Estimated by a model fitted to DFT

{"formula": "CrSi₂(10-10) on CdTe(100)", "xc": "estimated r²SCAN+rVV10", "work of separation [J/m²]": 1.4}
{"formula": "Cu₃Ge(001) on Pt₃Te₄(0001)", "xc": "estimated r²SCAN+rVV10", "work of separation [J/m²]": 1.1}
{"formula": "6H SiC(0001)B on B₆P(0001)", "xc": "estimated r²SCAN+rVV10", "work of separation [J/m²]": 5.8}
{"formula": "Pm-3m ScRh3(111) on Im-3m Li(111)", "xc": "estimated r²SCAN+rVV10", "work of separation [J/m²]": 2.3}